Task: estimate the ML-r2SCAN result for Li2NdScFe2H12 [P1].
Answer: ΔHf -0.5 eV per atom